Rough figures, taken from calculations and perturbed at random.

The approximate HSE06 number for the metastable transition level below conduction band (+1/0) of a complex of Si substituting for Hf and a N interstitial in monoclinic HfO2 (P2_1/c, monoclinic) is about 2.68 eV.
With the approximate HSE06 functional, the metastable transition level below conduction band (0/-1) for a complex of N substituting for C and an O interstitial in 4H-CSi works out to 1.8 eV.
We consider a complex of F substituting for O and Y substituting for La in hexagonal La2O3 (P-3m1, trigonal), for which the approximate HSE06 metastable transition level below conduction band (+1/0) is 0.07 eV.
At the approximate HSE06 level, the metastable transition level below conduction band (+6/+5) for a complex of N substituting for O and N substituting for O in monoclinic HfO2 (remark: N_O–N_O(+6) may not be converged) is about 4.55 eV.
